{"compound": "FeNiS₄", "space_group": "P2₁/c", "system": "(1 3 0) surface plane, from the bulk band edges", "method": "ML-r²SCAN", "CBM depth below vacuum [eV]": 4.50}
{"compound": "Sr2Ge2Ru4O13", "space_group": "P-1", "system": "(010) surface, from the bulk band edges", "method": "ML-HSE", "CBM depth below vacuum [eV]": 3.43}
{"compound": "SnSc₂O₄", "space_group": "C2/c", "system": "(1 1 0) surface plane, from the bulk band edges", "method": "ML-r2SCAN+U", "CBM depth below vacuum [eV]": 2.42}
{"compound": "Li₄Sr₄Ra₂Cl₂O₁₃", "space_group": "I4/mmm", "system": "(2 1 0) surface plane, from the bulk band edges", "method": "ML-HSE", "CBM depth below vacuum [eV]": 0.75}
{"compound": "C₁₄H₁₃PS", "space_group": "P2₁", "system": "(0 0 1) surface plane, from the bulk band edges", "method": "ML-HSE", "CBM depth below vacuum [eV]": 1.76}
{"compound": "GaSbO4", "space_group": "Cmmm", "system": "(131) surface, from the bulk band edges", "method": "ML-HSE", "CBM depth below vacuum [eV]": 5.89}
{"compound": "barium molybdate(VI) (BaMoO₄)", "space_group": "I4₁/a", "system": "(1 1 2) surface plane, from the bulk band edges", "method": "ML-r²SCAN", "CBM depth below vacuum [eV]": 2.97}
{"compound": "BaCaLaBiO6", "space_group": "P-1", "system": "(111) surface, from the bulk band edges", "method": "ML-HSE", "CBM depth below vacuum [eV]": 2.98}
{"compound": "PtMn₂Ba₃O₉", "space_group": "R-3m", "system": "(01-15) surface plane, from the bulk band edges", "method": "ML-HSE", "CBM depth below vacuum [eV]": 2.91}
{"compound": "MgV3Sb3O16", "space_group": "Fm-3m", "system": "(100) surface, from the bulk band edges", "method": "ML-r²SCAN", "CBM depth below vacuum [eV]": 5.85}
{"compound": "FeCa₆N₅", "space_group": "P6₃/mcm", "system": "(10-12) surface plane, from the bulk band edges", "method": "ML-HSE", "CBM depth below vacuum [eV]": 1.15}
{"compound": "CoAs₂O₁₀P₂", "space_group": "P2₁/c", "system": "(1 0 -2) surface plane, from the bulk band edges", "method": "ML-r2SCAN+U", "CBM depth below vacuum [eV]": 5.01}
{"compound": "lanthanum zirconium oxide (La₂Zr₂O₇)", "space_group": "P2₁", "system": "(1 0 0) surface plane, from the bulk band edges", "method": "ML-r²SCAN", "CBM depth below vacuum [eV]": 1.11}
{"compound": "cuprous thiocyanate (CuSCN)", "space_group": "P6₃mc", "system": "(21-30) surface plane, from the bulk band edges", "method": "ML-r²SCAN", "CBM depth below vacuum [eV]": 2.82}
{"compound": "TaV₃O₆", "space_group": "R3", "system": "(10-11) surface plane, from the bulk band edges", "method": "ML-r2SCAN+U", "CBM depth below vacuum [eV]": 3.33}
{"compound": "Ga₂Li₂TeSe₃", "space_group": "C2", "system": "(1 0 1) surface plane, from the bulk band edges", "method": "ML-HSE", "CBM depth below vacuum [eV]": 3.36}